Machine-learning estimates, not calculations

At the surrogate r2SCAN+rVV10 level, ZnSe (111)A grown on GaSe (0001) [P63/mmc] shows a work of separation of 0.23 J m⁻². At the surrogate r2SCAN+rVV10 level, P4/mmm MnIr(110) on Im-3m K(100) shows a work of separation of 1.3 J m⁻². At the surrogate r2SCAN+rVV10 level, Ta2Se3 (10-1) grown on TiAlN2 (001) [rock salt (100)] shows a work of separation of 1.29 J m⁻². According to surrogate r2SCAN+rVV10, Ti5Si3 (10-11) grown on Ho (10-10) has a work of separation of 3.03 J m⁻². According to surrogate r2SCAN+rVV10, PtCoO2 (11-20) grown on Sm (0001) has a work of separation of 4.49 J m⁻². According to surrogate r2SCAN+rVV10, Re (0001) bonded to C49-structured TiSi2 (010) (remark: this method has passed no lab check, and failed one on pairs that react) has a work of separation of 5.03 J m⁻². According to surrogate r2SCAN+rVV10, CoPt (101) grown on GaAs (111)A (remark: this method failed a lab check: work of separation) has a work of separation of 1.93 J m⁻². At the surrogate r2SCAN+rVV10 level, MgSe (100) grown on La3TaO7 (001) shows a work of separation of 1.07 J m⁻². At the surrogate r2SCAN+rVV10 level, ZrSi (001) grown on Te2O5 (001) (remark: this method failed a lab check: work of separation) shows a work of separation of 2.22 J m⁻². At the surrogate r2SCAN+rVV10 level, P4/mmm BaNb4O6(100) on P4/nmm LaCuOSe(100) (remark: this method failed a lab check: work of separation) shows a work of separation of 1.73 J m⁻². According to surrogate r2SCAN+rVV10, Pnma GdScO3(110) on Pmc21 AlInN2(010) [wurtzite (10-10)] has a work of separation of 1.49 J m⁻². At the surrogate r2SCAN+rVV10 level, Ti3InN (100) grown on WN (10-10) shows a work of separation of 4.5 J m⁻². According to surrogate r2SCAN+rVV10, V (100) grown on Hf3AlN (021) has a work of separation of 4.05 J m⁻². According to surrogate r2SCAN+rVV10, MgRh2O4 (100) grown on Cu2HgSiTe4 (001) has a work of separation of 1.5 J m⁻². According to surrogate r2SCAN+rVV10, Fmmm Cs2P3(001) on P63mc AlN(10-10) has a work of separation of 0.37 J m⁻². At the surrogate r2SCAN+rVV10 level, MoGe2 (001) grown on CdP2 (100) (remark: this method failed a lab check: work of separation) shows a work of separation of 1.52 J m⁻². According to surrogate r2SCAN+rVV10, ZrIr3 (100) grown on Sr2Nb2O7 (010) (remark: this method failed a lab check: work of separation) has a work of separation of 1.55 J m⁻². According to surrogate r2SCAN+rVV10, HoRh (111) grown on AlTi4N3 (0001) has a work of separation of 4.04 J m⁻². According to surrogate r2SCAN+rVV10, PdHg (101) grown on MgF2 (110) (remark: this method failed a lab check: work of separation) has a work of separation of 0.38 J m⁻². According to surrogate r2SCAN+rVV10, Au (111) grown on BaNb2O6 (010) (remark: this method failed a lab check: work of separation) has a work of separation of 0.48 J m⁻². According to surrogate r2SCAN+rVV10, YSi (010) grown on MoGe2 (001) has a work of separation of 2.28 J m⁻². At the surrogate r2SCAN+rVV10 level, ThN (100) grown on CaS (100) (remark: this method failed a lab check: work of separation) shows a work of separation of 0.76 J m⁻². At the surrogate r2SCAN+rVV10 level, Pnma BaCu2Se2(001) on R-3 ZnPdF6(0001) shows a work of separation of 2.49 J m⁻². According to surrogate r2SCAN+rVV10, Bi2TeO6 (010) grown on cubic ZnS (100) has a work of separation of 1.64 J m⁻².